Estimated by a model fitted to DFT

crystal, space group, case, functional, remark, result
alpha-quartz SiO2, P3221, Cd on Si's site next to F on O's site, ML-predicted HSE06, -, charge-conserving binding energy for Cd_Si(0) + F_O(+1) → Cd_Si–F_O(+1) 1.81 eV
diamond cubic Si, Fd-3m, one Au atom in place of a host Si atom and the N_i defect side by side, surrogate HSE06, shallow levels aren't counted, thermodynamic 0/-1 level above the valence band 0.73 eV
β-Si3N4, P63/m, C on N's site next to Y on Si's site, ML-estimated HSE06, shallow levels aren't counted, transition level above valence band (-1/-2) 3.13 eV
Al2O3, R-3c, "P(O) diffusing via V(O) in charge state +1, corundum", ML-HSE06, -, rate-limiting migration barrier 2.6 eV
4H-SiC, P63mc, complex of bismuth on the silicon site and fluorine replacing a carbon atom, ML-estimated HSE06, shallow levels aren't counted, transition level above valence band (0/-1) 2.85 eV
α-Ge, -, 1NN complex of Bi at a site normally held by Ge with substitutional Zn on the Ge site, ML-predicted HSE06, -, complex binding energy with E_F at mid-gap 0.8 eV
"crystalline InGaZnO4, with Ga and Zn ordered in rows", -, Ag_In substitution next to an indium vacancy, ML-predicted HSE06, -, charge-neutral pair binding energy 1.13 eV
HfZrO4, Pc, "extra Be atom between lattice sites adjacent to the O interstitial, an ordered alloy", ML-HSE06, -, "binding energy, neutral complex from neutral partners 5.35 eV"
bixbyite In2O3, -, N on O's site next to Na on In's site, surrogate HSE06, shallow levels aren't counted, +1/0 level below the conduction band minimum 0.3 eV
monoclinic HfO2, -, Y_Hf-Li_i complex, ML-predicted HSE06, -, binding energy (positive if they attract) (Fermi level at the conduction band's bottom) -0.02 eV
anatase TiO2, -, Fe substituting for Ti in the first coordination shell of substitutional Na on the Ti site, ML-predicted HSE06, shallow levels aren't counted, (+2/+1) level measured from the valence band maximum 0.86 eV
monoclinic ZrO2, P21/c, N on O's site next to interstitial N, ML-predicted HSE06, shallow levels aren't counted, transition level above valence band (+4/+2) 1.35 eV
2H-AlN, -, Mg at an Al site beside a Cd_Al substitution, ML-estimated HSE06, shallow levels aren't counted, E_C − ε(0/-1) 4.9 eV
beta-Ga2O3, C2/m, first-neighbour pair formed by a single Si atom replacing Ga and a single P atom replacing Ga, surrogate HSE06, -, binding energy (positive if they attract) (P_Ga(+2) + Si_Ga(+1) → P_Ga–Si_Ga(+3)) -0.48 eV
GaAs, -, "interstitially diffusing Ni in the +2 charge state, zinc-blende", ML-r2SCAN, -, migration barrier 0.58 eV
zinc-blende InP, -, Nb on In's site next to S on P's site, surrogate HSE06, -, binding energy (positive if they attract) (Nb_In(+2) + S_P(+1) → Nb_In–S_P(+3)) -0.93 eV
wurtzite GaN, -, one Cu atom in place of a host Ga atom with S occupying one N site as its nearest neighbour, ML-estimated HSE06, -, binding energy (positive if they attract) (Fermi level at mid-gap) 1.47 eV
diamond, -, complex of a Bi_C substitution and magnesium in place of one carbon atom, surrogate HSE06, -, energy gain upon Bi_C(+1) + Mg_C(-2) → Bi_C–Mg_C(-1) 4.34 eV
B3 AlAs, -, F_i defect and Ge at a site normally held by Al side by side, estimated HSE06, shallow levels aren't counted, transition level above valence band (+2/0) 0.15 eV
BN, -, "0 state of Ru_i, hexagonal", ML-predicted r2SCAN, -, energy barrier for diffusion (excluding formation) 0.29 eV
bixbyite Sc2O3, -, Ca substituting for Sc next to Si at a Sc site, estimated HSE06, -, reaction energy gain for Ca_Sc(+1) + Si_Sc(+1) → Ca_Sc–Si_Sc(+2) 0.62 eV
hexagonal La2O3, -, C on the O sublattice in the first coordination shell of Ta occupying one La site, ML-predicted HSE06, -, binding energy (positive if they attract) (C_O(-2) + Ta_La(0) → C_O–Ta_La(-2)) 1.1 eV
CuAu-I ordered InGaAs2, P-4m2, "Sr on the Ga site beside a N_As substitution, an ordered alloy", estimated HSE06, -, pair binding energy at total charge 0 0.93 eV